Estimated by a model fitted to DFT

| crystal | theory | work of separation [J/m²] |
|---|---|---|
| Mg(10-10)/TiTc(100) junction | ML-estimated r2SCAN+rVV10 | 3.2 |
| TbZn(110)/β-Co(110) junction | ML-estimated r2SCAN+rVV10 | 3.7 |
| LaRh(010)/MoP(10-10) junction | ML-estimated r2SCAN+rVV10 | 2.5 |
| Nb(100)/YRh<sub>2</sub>(100) junction | ML-estimated r2SCAN+rVV10 | 4.5 |